Estimates, from a fitted model

compound | ML-estimated band gap energy [electronvolts]
Cs2AgLaCl6, 5.08
Ca3.38Er0.62Bi3, 0.31
Ta2SeBr2O11, 3.84
Cr0.9V0.1F4, 2.36
Cu2Bi2Pd2Cl4O17, 2.18
Cs2Ge3FeBi6S17, 1.28
RhCrAsO6, 1.27
SnZn2Se4, 1.77
CsInI3, 1.85
AgAlSiSe4, 2.90
MgFeO3, 1.22
Cs2SnI5.6Br0.4, 1.26
P63/m Gd3W(BrO2)3, 3.42
Hg7.4Ca0.1As4Cl6, 1.80
Pnma Sr3GeSb2S8, 1.90
InS0.96Ni0.04, 1.61